Al9Ca12Ge2As (I4mm) was studied in ML-r2SCAN, quasi-harmonic to first order, where its r²SCAN orientation-averaged coefficient of linear thermal expansion at room temperature equals 16.3 ppm/K.
Within ML-DFT-r2SCAN, TaSr2TlO6 (P21/c) is found to have an average linear thermal expansion coefficient at room temperature of 8.4 ppm/K.
Ni4Sr3Ge4 (Immm) was studied in ML-r2SCAN, quasi-harmonic to first order, where its r²SCAN orientation-averaged coefficient of linear thermal expansion at room temperature equals 14.7 ppm/K.
Within ML-r2SCAN, quasi-harmonic to first order, BeGeO3 (Ibam) is found to have a r²SCAN orientation-averaged coefficient of linear thermal expansion at room temperature of 3.5 ppm/K.
Within ML-DFT-r2SCAN, AlZnSi2AsSe2 (P212121) is found to have an average linear thermal expansion coefficient at room temperature of 6.5 ppm/K.
CaPtIrO6 (P-31c) was studied in ML-DFT-r2SCAN, where its average linear thermal expansion coefficient at room temperature equals 6.3 ppm/K.
MoVTl9Ta6Se16 (R3m) was studied in ML-r2SCAN, quasi-harmonic to first order, where its r²SCAN orientation-averaged coefficient of linear thermal expansion at room temperature equals 16.9 ppm/K.
AuGa3Tl2Ca (I4mm) was studied in ML-DFT-r2SCAN, where its average linear thermal expansion coefficient at room temperature equals 22.3 ppm/K.
Within ML-r2SCAN, quasi-harmonic to first order, Hf3InN2 (P63/mmc) is found to have a r²SCAN orientation-averaged coefficient of linear thermal expansion at room temperature of 7.7 ppm/K.
CuScZrS4 (Imma) was studied in ML-r2SCAN, quasi-harmonic to first order, where its r²SCAN orientation-averaged coefficient of linear thermal expansion at room temperature equals 10.5 ppm/K.
Ga2Zn4Ag (P1) was studied in ML-r2SCAN, quasi-harmonic to first order, where its r²SCAN orientation-averaged coefficient of linear thermal expansion at room temperature equals 22.4 ppm/K.
Within ML-DFT-r2SCAN, AlMgON (Pmc21) is found to have an average linear thermal expansion coefficient at room temperature of 4.6 ppm/K.
In2Ba3O6 (I4/mmm) was studied in ML-r2SCAN+rVV10, quasi-harmonic to first order, where its r²SCAN orientation-averaged coefficient of linear thermal expansion at room temperature equals 12.2 ppm/K.
Within ML-DFT-r2SCAN, ZrGe7O16 (Immm) is found to have an average linear thermal expansion coefficient at room temperature of 5.2 ppm/K.
Ru2SiO6 (P21) was studied in ML-r2SCAN+U, where its average linear thermal expansion coefficient at room temperature equals 4.5 ppm/K.
Within ML-r2SCAN+rVV10, quasi-harmonic to first order, In2Sb2Te5 (P-3m1) is found to have a r²SCAN orientation-averaged coefficient of linear thermal expansion at room temperature of 18.5 ppm/K.
Sr7YScPb2S12 (P2/m) was studied in ML-r2SCAN, quasi-harmonic to first order, where its r²SCAN orientation-averaged coefficient of linear thermal expansion at room temperature equals 13.6 ppm/K.
La4MnOTe6 (P63mc) was studied in ML-DFT-r2SCAN, where its average linear thermal expansion coefficient at room temperature equals 14.9 ppm/K.
Within ML-DFT-r2SCAN, IrScFe2O6 (P-3m1) is found to have an average linear thermal expansion coefficient at room temperature of 6.2 ppm/K.
Within ML-r2SCAN+rVV10, Ca3AsP (C2/c) is found to have an average linear thermal expansion coefficient at room temperature of 12.2 ppm/K.
Within ML-r2SCAN, quasi-harmonic to first order, HgSr3 (P42/n) is found to have a r²SCAN orientation-averaged coefficient of linear thermal expansion at room temperature of 19.1 ppm/K.
Within ML-r2SCAN+rVV10, Co2CdZnSb2Te7 (Pmmn) is found to have an average linear thermal expansion coefficient at room temperature of 11.5 ppm/K.
Within ML-DFT-r2SCAN, Ta2TiSn2W6 (P4/mcc) is found to have an average linear thermal expansion coefficient at room temperature of 6.1 ppm/K.
Ta2N3 (P-4m2) was studied in ML-DFT-r2SCAN, where its average linear thermal expansion coefficient at room temperature equals 6.3 ppm/K.
Ga7NbZr3O18 (I-42d) was studied in ML-r2SCAN, quasi-harmonic to first order, where its r²SCAN orientation-averaged coefficient of linear thermal expansion at room temperature equals 6.1 ppm/K.
Within ML-r2SCAN, quasi-harmonic to first order, Al3VTiHf2 (P6mm) is found to have a r²SCAN orientation-averaged coefficient of linear thermal expansion at room temperature of 8.2 ppm/K.
MnSr4O7 (Pa-3) was studied in ML-DFT-r2SCAN, where its average linear thermal expansion coefficient at room temperature equals 12.1 ppm/K.
Within ML-r2SCAN, quasi-harmonic to first order, lead orthosilicate (R-3) is found to have a r²SCAN orientation-averaged coefficient of linear thermal expansion at room temperature of 9.6 ppm/K.
MoO3 (R-3c) was studied in ML-r2SCAN, quasi-harmonic to first order, where its r²SCAN orientation-averaged coefficient of linear thermal expansion at room temperature equals 16.8 ppm/K.
Tl2Si2Se5 (Cmcm) was studied in ML-r2SCAN+rVV10, where its average linear thermal expansion coefficient at room temperature equals 22.8 ppm/K.
Ru2NbLi (Fm-3m) was studied in ML-r2SCAN, quasi-harmonic to first order, where its r²SCAN orientation-averaged coefficient of linear thermal expansion at room temperature equals 8.6 ppm/K.
AuIn8Sn2 (P-3) was studied in ML-r2SCAN, quasi-harmonic to first order, where its r²SCAN orientation-averaged coefficient of linear thermal expansion at room temperature equals 20.7 ppm/K.